Estimated by a model fitted to DFT

Compound & Functional & Remark & Interfacial work of separation [J m-2] \\
\hline
Im-3m K(100) on P6422 TaSi2(10-11) & estimated r²SCAN+rVV10 & - & 1.12 \\
fluorite-type PtIn$_{2}$ (111)/tetragonal CuAu (110) interface & estimated r²SCAN+rVV10 & - & 2.02 \\
Cu3Au-type PaIr$_{3}$ (110)/rhombohedral RbYS$_{2}$ (10-14) interface & estimated r²SCAN+rVV10 & this method failed a lab check: work of separation & 1.85 \\
cubic Rb$_{2}$TeCl$_{6}$ (110)/orthorhombic Sr$_{2}$Nb$_{2}$O$_{7}$ (010) interface & estimated r²SCAN+rVV10 & - & 0.21 \\
P2/c ScTaO4(010) on Pnma Sr3SiO(010) & estimated r²SCAN+rVV10 & - & 1.54 \\
β-Ta$_{2}$N (10-10)/hexagonal Re (10-11) interface & estimated r²SCAN+rVV10 & - & 4.78 \\
Ba (110)/TiSi (110) stack & estimated r²SCAN+rVV10 & this method has passed no lab check, and failed one on pairs that react & 1.64 \\
fcc Ag (111)/cubic Bi$_{2}$Sn$_{2}$O$_{7}$ (110) interface & estimated r²SCAN+rVV10 & this method failed a lab check: work of separation & 0.59 \\
rhombohedral KYS$_{2}$ (0001)/orthorhombic Cs$_{2}$Se$_{3}$ (110) interface & estimated r²SCAN+rVV10 & - & 0.45 \\
rhombohedral RbDyO$_{2}$ (10-11)/cubic NaBr (100) interface & estimated r²SCAN+rVV10 & - & 0.26 \\
L10 NbIr (100)/trigonal BaZnO$_{2}$ (10-10) interface & estimated r²SCAN+rVV10 & this method failed a lab check: work of separation & 2.74 \\
Fm-3m Pt(110) on Pnma LaAsTe(001) & estimated r²SCAN+rVV10 & this method failed a lab check: work of separation & 2.69 \\
C15 YNi$_{2}$ (111)/fergusonite GdNbO$_{4}$ (010) interface & estimated r²SCAN+rVV10 & this method failed a lab check: work of separation & 1.85 \\
Ni (111)/Mo$_{2}$C (101) stack & estimated r²SCAN+rVV10 & this method has passed no lab check, and failed one on pairs that react & 4.12 \\
MAX-phase Ti$_{2}$GaN (0001)/cubic ScB$_{12}$ (111) interface & estimated r²SCAN+rVV10 & - & 8.53 \\
Pnma SrSnO3(001) on Fm-3m BaO(100) & estimated r²SCAN+rVV10 & - & 0.73 \\
P63/mmc Zr(10-11) on Fm-3m GeTe(100) & estimated r²SCAN+rVV10 & this method failed a lab check: work of separation & 2.92 \\
C2/m CuAl(001) on Pm-3m Ni3Ge(110) & estimated r²SCAN+rVV10 & - & 4.2 \\
hexagonal V$_{2}$AlC (0001)/cubic Ca (111) interface & estimated r²SCAN+rVV10 & - & 2.35 \\
C15 NdMg$_{2}$ (110)/hexagonal MoS$_{2}$ (0001) interface & estimated r²SCAN+rVV10 & this method failed a lab check: work of separation & 1.21 \\
Pm-3m ScPt3(100) on Pm-3m ScRh3(111) & estimated r²SCAN+rVV10 & - & 3.94 \\
rhombohedral ScCl$_{3}$ (0001)/chalcopyrite AgAlTe$_{2}$ (103) interface & estimated r²SCAN+rVV10 & - & 0.17 \\
Fm-3m Pt(110) on Fddd Sc2Te3(001) & estimated r²SCAN+rVV10 & this method failed a lab check: work of separation & 2.09 \\
hexagonal Ru (10-11)/X$_{1}$-La$_{2}$SiO$_{5}$ (100) interface & estimated r²SCAN+rVV10 & this method failed a lab check: work of separation & 1.3 \\
hexagonal NdGa$_{2}$ (0001)/B2 TiRe (110) interface & estimated r²SCAN+rVV10 & - & 3.49 \\
Cr (110)/W-terminated W$_{2}$B (001) stack & estimated r²SCAN+rVV10 & this method has passed no lab check, and failed one on pairs that react & 5.58 \\
tetragonal K$_{2}$PdCl$_{4}$ (111)/tetragonal Rb$_{2}$HgO$_{2}$ (001) interface & estimated r²SCAN+rVV10 & - & 0.16 \\
I41md NbAs(101) on P6/mmm AlB2(10-11) & estimated r²SCAN+rVV10 & - & 1.95 \\
Ni (001)/NaTaO$_{3}$ (120) stack & estimated r²SCAN+rVV10 & this method failed a lab check: a work of adhesion's change between two substrates & 1.31 \\
rosiaite-type PbSb$_{2}$O$_{6}$ (11-20)/hexagonal MoS$_{2}$ (0001) interface & estimated r²SCAN+rVV10 & - & 0.31 \\
cubic LuRh$_{2}$ (100)/kesterite Cu$_{2}$ZnSnS$_{4}$ (001) interface & estimated r²SCAN+rVV10 & this method failed a lab check: work of separation & 2.98 \\
hexagonal Tc (0001)/foordite SnNb$_{2}$O$_{6}$ (100) interface & estimated r²SCAN+rVV10 & this method failed a lab check: work of separation & 1.39 \\